ML BiOBr/NiTe2 by ML-r2SCAN+rVV10 → unrelaxed work of adhesion 0.24 J/m^2
monolayer α-In2Se3 (octahedral In down) on WSi2(110) by ML-r2SCAN+rVV10 → unrelaxed work of adhesion 1.44 J/m^2
ML WSe2/RhTe2 by ML-r2SCAN+rVV10 → unrelaxed work of adhesion 0.32 J/m^2
monolayer MoSSe (S side down) on HfSiS by ML-r2SCAN+rVV10 → unrelaxed work of adhesion 0.30 J/m^2
ML ZrSe2/V(110) by ML-r2SCAN+rVV10 → unrelaxed work of adhesion 2.51 J/m^2
ML MoSi2N4/Fe(110) by ML-r2SCAN+rVV10 → unrelaxed work of adhesion 0.44 J/m^2
ML PbI2/PdTe2 by ML-r2SCAN+rVV10 → unrelaxed work of adhesion 0.20 J/m^2
ML WSi2N4/Ti2CCl2 by ML-r2SCAN+rVV10 → unrelaxed work of adhesion 0.29 J/m^2
monolayer SnSe on CoSi2(111) by ML-r2SCAN+rVV10 → unrelaxed work of adhesion 0.94 J/m^2
ML phosphorene/CoSi2(111) by ML-r2SCAN+rVV10 → unrelaxed work of adhesion 1.28 J/m^2
ML PdSe2/Ni(111) by ML-r2SCAN+rVV10 → unrelaxed work of adhesion 2.60 J/m^2
ML TiS3/Nb(110) by ML-r2SCAN+rVV10 → unrelaxed work of adhesion 6.30 J/m^2